| Crystal | Symmetry | Case | Theory | Remark | Result |
|---|---|---|---|---|---|
| Pnma PdSi(101) on Pbcn BiVO4(010) | - | - | ML-r²SCAN+rVV10 with HSE06 band edges | this method failed a lab check | electron barrier 0.43 eV |
| CaUZn11Si3 | No. 121 | - | ML-r²SCAN | - | estimated band gap 0.00 eV |
| a-Si8Ge9Se83 | - | - | an ML model of a learned potential | - | density 3.78 g/cm³ |
| junction between CdxMg1−xTe (x = 0.625) and HgxCd1−xTe (x = 0.5), coherently strained to (001)-oriented CdTe | - | - | ML-HSE06 + spin-orbit coupling | this method failed a lab check | electron barrier from the first layer into the second -0.94 eV |
| amorphous 65.3SiO2-26.9ZrO2-3.6Al2O3-4.1MgO (mol%) | - | - | ML-r²SCAN+rVV10 | a learned potential made the glass | density 3.07 g/cm³ |
| a-As30Si70 | - | - | an ML model of a learned potential | - | density 3.82 g/cm³ |
| a-SiO2 with an Y3Al overlayer | - | - | ML-r²SCAN | a learned potential made the glass | unrelaxed work of separation 3.29 J/m² |
| monolayer SnS on Ir(100) | - | - | ML-r²SCAN+rVV10 with HSE06 band edges | this method failed a lab check | electron barrier 0.80 eV |
| two-layer PdS | - | - | ML-r²SCAN+rVV10 | this method failed a lab check | work of separation 0.496 J/m² |
| a-Ti0.7Ga0.3O1.85 gate dielectric on GaN | - | - | ML-r²SCAN with hybrid band edges | a learned potential made the glass; this method failed a lab check | electron barrier 0.92 eV |
| Al3PdAuO | No. 191 | - | ML-r²SCAN | - | energy of formation -1.14 eV per atom |
| Ba4AgP | No. 123 | (113) slab | ML-r²SCAN+rVV10 | - | surface energy 0.42 J/m² |
| barium hexafluorosilicate (BaSiF6) | No. 225 | - | ML-r²SCAN | - | energy of formation -3.75 eV per atom |
| carbon (C) | No. 194 | single osmium impurity atom | ML-r²SCAN+rVV10 | - | heat of solution from its element 5.30 eV |
| SiAs2Se5 | No. 2 | - | ML-r²SCAN | - | mean electron mass 0.78 electron masses |
| Dy3PaNi4B16 | No. 119 | (101) slab | ML-RPBE | - | adsorption energy of N by RPBE -1.04 eV |
| BiSbO4 | I41/a | - | ML-r²SCAN | - | static permittivity 38.6 |
| Ca4SnSe4S | No. 12 | point defect As_Se | ML-r²SCAN+rVV10 with HSE06 band edges | further charges may be stable | transition level above valence band (0/-1) 0.37 eV |
| LiZn(CO3)(OH) | No. 31 | point defect Al_Zn, in the growth that favours it most | ML-r²SCAN with HSE06 band edges | further charges may be stable | formation energy with Fermi level in mid gap 1.14 eV |
| ZnCrF5 | No. 14 | - | ML-r²SCAN+U | - | mean electron mass 2.19 electron masses |
| NbSe2 contact to monolayer PbI2 | - | - | ML-r²SCAN+rVV10 | - | unrelaxed work of separation 0.20 J/m² |
| gadolinium tantalate (GdTaO4) | No. 85 | at 300 K | ML-r²SCAN | - | isotopically pure lattice thermal conductivity 4.6 W/(m K) |
| K3GaCr2O6 | No. 12 | - | ML-r²SCAN+U | - | mean electron mass 3.5 electron masses |
| FePt2SbO8 | No. 65 | - | ML-r²SCAN+U | - | estimated band gap 0.72 eV |
| FePd3Si2 | Pbcn | Pd and Si on each other's sites, charge: 0 | ML-r²SCAN | - | energy to exchange two nearby atoms 1.58 eV |
| FeSbO2Cl | No. 1 | (100) slab, from the bulk band edges | ML-HSE | - | ionization potential 6.17 eV |
| two-layer IrO(OK) | - | - | ML-r²SCAN+rVV10 | this method failed a lab check | work of separation 0.427 J/m² |
| amorphous 57.8SiO2-20.5Al2O3-21.7HfO2 (mol%) | - | - | ML-r²SCAN | a learned potential made the glass | static dielectric constant 6.93 |
| Cu6Ba3As4S12 | No. 146 | point defect V_S, in the growth that favours it most | ML-r²SCAN with HSE06 band edges | further charges may be stable | formation energy with Fermi level in mid gap 1.18 eV |
| a-Ta0.73Nb0.27O2.282N0.146 | - | - | ML-r²SCAN | a learned potential made the glass | static dielectric constant 21.3 |
| ZrSiSe contact to monolayer GaS | - | - | ML-r²SCAN+rVV10 | - | unrelaxed work of separation 0.25 J/m² |
| Cr(110) contact to monolayer Sb2Te3 | - | - | ML-r²SCAN+rVV10 | - | unrelaxed work of separation 3.34 J/m² |